{"formula": "HfAuRh₄Zn₂", "sg": "P4/mmm", "xc": "ML-DFT (r2SCAN)", "formation energy with SOC [eV per atom]": -0.53}
{"formula": "HgGa2TeSe6", "sg": "C2/c", "xc": "ML-r2SCAN+rVV10", "formation energy with SOC [eV per atom]": -0.33}